Neural-network predictions for known or invented materials.

AlAs/Si$_{0.96875}$Ge$_{0.03125}$ heterostructure, pseudomorphic on GaAs(110) by ML-HSE06 + SOC (remark: this method failed a lab check) -> valence-band edge of AlAs above that of Si$_{0.96875}$Ge$_{0.03125}$ -0.52 eV
Al$_7$O$_{13}$ [Pmmn, no. 59] by ML-r²SCAN+U and HSE06 -> static ε$_r$ 8.0
Sr$_2$AgPd [Cmcm, no. 63] by ML-hybrid DFT (HSE06) -> estimated E$_{gap}$ 0.00 eV
NbN/Ga$_2$AsP(110) contact by ML-DFT (r2SCAN) -> interfacial energy σ 0.79 J/m^2
a-In$_2$O$_3$/Si interface by ML-r²SCAN with hybrid band edges, after melting in r²SCAN (remark: this method failed a lab check) -> ΔE$_c$ (In$_2$O$_3$ relative to Si) -1.58 eV
Al0.8125Ga0.1875As0.4375Sb0.5625/In0.8125Ga0.1875P on InP(001) by ML-HSE06 + SOC (remark: this method failed a lab check) -> valence-band edge of Al$_{0.8125}$Ga$_{0.1875}$As$_{0.4375}$Sb$_{0.5625}$ above that of In$_{0.8125}$Ga$_{0.1875}$P 0.51 eV
InAs/In$_{0.375}$Al$_{0.375}$Ga$_{0.25}$As heterostructure, pseudomorphic on InP(001) by ML-HSE06 + SOC (remark: this method failed a lab check) -> conduction-band edge of In$_{0.375}$Al$_{0.375}$Ga$_{0.25}$As above that of InAs 0.57 eV
La2In2I3ClO2 [P4/nmm] by ML-DFT (r2SCAN) -> estimated E$_{gap}$ 1.92 eV
silicon boron germanium oxide glass (B/(Si+B+Ge) = 0.24, Ge/(Si+B+Ge) = 0.13) by ML-r²SCAN+rVV10 (remark: a learned potential made the glass) -> tensile modulus 50.2 GPa
P-4m2 AlInP2(100) [zincblende (110)] on Fm-3m SrS(100) by ML-r²SCAN+rVV10 with HSE06 band edges -> valence-band edge of AlInP$_2$ above that of SrS 1.02 eV
silicon tantalum lanthanum oxide glass (Ta/(Si+Ta+La) = 0.11, La/(Si+Ta+La) = 0.05) by ML-hybrid DFT (HSE06) (remark: a learned potential made the glass) -> estimated band gap (tail states included) 5.63 eV
BaTe [P6$_3$/mmc, no. 194], $\mathrm{V_{Ba}}$ migration, path: the easiest by ML-r²SCAN on a learned potential's paths -> activation barrier for hopping 1.19 eV